Machine-learning estimates, not calculations

[ML-estimated HSE06] GaP, vanadium interstitial paired with a Li substitutional on Ga (remark: shallow levels aren't counted): E(0/−1) - E_VBM = 1.44 eV
[ML-estimated HSE06] Ge, Zn-Zn pair (Zn_Ge–Zn_Ge): association energy (Zn_Ge^-2 + Zn_Ge^-2 + h⁺ → (Zn_Ge-Zn_Ge)^-3, isolated defects minus complex) = -0.75 eV
[estimated HSE06] ZnTe, Si-F pair (Si_Zn–F_Te): association energy (F_Te^+1 + Si_Zn^+2 → (F_Te-Si_Zn)^+3, isolated defects minus complex) = -0.21 eV
[ML-HSE06] AlN, vanadium interstitial paired with a Co interstitial (remark: shallow levels aren't counted): E(+4/+3) - E_VBM = 1.13 eV
[ML-estimated HSE06] zinc-blende SiGe, Ru-C pair (Ru_Ge–C_Si), an ordered alloy: association energy (C_Si^0 + Ru_Ge^-1 → (C_Si-Ru_Ge)^-1, isolated defects minus complex) = 0.46 eV
[ML-predicted HSE06] fluorite-type CaF2, Be hopping between interstitial positions, 2+ charge state: migration barrier = 0.89 eV
[ML-estimated HSE06] MgO (space group Fm-3m), Br on O's site next to Ga on Mg's site (remark: shallow levels aren't counted): E_CBM - E(0/−2) = 0.03 eV
[ML-HSE06] zircon (ZrSiO4), Zn-Hf pair (Zn_Si–Hf_Si): association energy (Hf_Si^0 + Zn_Si^-2 → (Hf_Si-Zn_Si)^-2, isolated defects minus complex) = 0.09 eV
[surrogate HSE06] beta-Si3N4 (space group P63/m), As on Si's site next to Nb on Si's site: association energy (As_Si^-3 + Nb_Si^-1 → (As_Si-Nb_Si)^-4, isolated defects minus complex) = 0.05 eV
[estimated HSE06] alpha-Al2O3 (space group R-3c), Si on O's site next to interstitial Ni (remark: shallow levels aren't counted): E_CBM - E(+8/+6) = 7.16 eV
[ML-predicted HSE06] 2H-WSe2 (space group P63/mmc), Mg on W's site next to a vacancy of Se: association energy (Mg_W^-2 + V_Se^0 → (Mg_W-V_Se)^-2, isolated defects minus complex) = 0.63 eV
[surrogate HSE06] CdTe, H-Zr pair (H_i–Zr_Cd) (remark: shallow levels aren't counted): E(+3/+1) - E_VBM = 0.53 eV
[estimated HSE06] rhombohedral LaAlO3 (space group R-3c), Ca on La's site next to Ti on La's site: association energy (Ca_La^0 + Ti_La^+1 → (Ca_La-Ti_La)^+1, isolated defects minus complex) = 0.3 eV
[estimated HSE06] monoclinic ZrO2, Ga-Cd pair (Ga_O–Cd_Zr) (remark: shallow levels aren't counted): E(+3/+1) - E_VBM = 2.44 eV
[ML-HSE06] quartz (SiO2) (space group No. 154), Cu-Be pair (Cu_i–Be_Si): association energy (E_F at midgap, isolated defects minus complex) = 3.26 eV
[ML-HSE06] BN (space group F-43m), Fe on B's site next to interstitial B: association energy (Fe_B^0 + B_i^+1 → (Fe_B-B_i)^+1, isolated defects minus complex) = 0.89 eV
[ML-r²SCAN] BAs (space group F-43m), Ni migration by the interstitial mechanism, zinc-blende, charge +1: migration barrier = 1.02 eV
[surrogate HSE06] ZnO, Te-Ag pair (Te_O–Ag_Zn): association energy (Ag_Zn^0 + Te_O^+1 → (Ag_Zn-Te_O)^+1, isolated defects minus complex) = 1.26 eV
[ML-predicted HSE06] 4H-SiC, Mn-Cl pair (Mn_Si–Cl_C): association energy (Cl_C^+1 + Mn_Si^-1 → (Cl_C-Mn_Si)^0, isolated defects minus complex) = 1.6 eV
[estimated HSE06] m-HfO2, Na-Cd pair (Na_Hf–Cd_Hf): association energy (Cd_Hf^0 + Na_Hf^-1 → (Cd_Hf-Na_Hf)^-1, isolated defects minus complex) = 1.02 eV
[ML-predicted HSE06] β-Ga2O3 (space group C2/m), Mo on Ga's site next to Sn on Ga's site (remark: shallow levels aren't counted): E(+3/+2) - E_VBM = 1.71 eV
[ML-predicted HSE06] cubic diamond (C), Mn-C pair (Mn_i–C_i): association energy (C_i^-1 + Mn_i^0 → (C_i-Mn_i)^-1, isolated defects minus complex) = 5.69 eV
[estimated r²SCAN] tetragonal TiSrO3, F hopping between interstitial positions, 1- charge state: migration barrier = 1.08 eV
[ML-estimated HSE06] wurtzite beryllium oxide, silver dopant on a beryllium site neighboring interstitial hydrogen: association energy (neutral defects, isolated defects minus complex) = 5.13 eV
[ML-predicted HSE06] Si, Si-Ni pair (Si_i–Ni_i): association energy (neutral defects, isolated defects minus complex) = 0.79 eV
[estimated HSE06] GaSb, H-C pair (H_i–C_Ga): association energy (neutral defects, isolated defects minus complex) = 2.22 eV
[ML-estimated HSE06] ZrHfO4 (space group No. 7), Ta-Cd pair (Ta_Hf–Cd_Zr), an ordered alloy (remark: shallow levels aren't counted): E(+2/+1) - E_VBM = 0.38 eV
[ML-estimated HSE06] InGaZnO4 (space group P2/m), W on Zn's site next to interstitial K, an ordered alloy (remark: shallow levels aren't counted): E(+2/+1) - E_VBM = 2.82 eV
[ML-predicted HSE06] GaN, Zr-F pair (Zr_Ga–F_N): association energy (F_N^0 + Zr_Ga^+1 → (F_N-Zr_Ga)^+1, isolated defects minus complex) = 0.56 eV
[surrogate HSE06] Si2N2O (space group Cmc21), Y on Si's site next to a vacancy of N: association energy (neutral defects, isolated defects minus complex) = 4.58 eV
[estimated HSE06] alpha-SnO, P-K pair (P_O–K_Sn) (remark: shallow levels aren't counted): E(0/−1) - E_VBM = 0.45 eV
[ML-predicted r²SCAN] GaAs, As-vacancy-assisted migration of As-site C, neutral charge state: migration barrier = 2.6 eV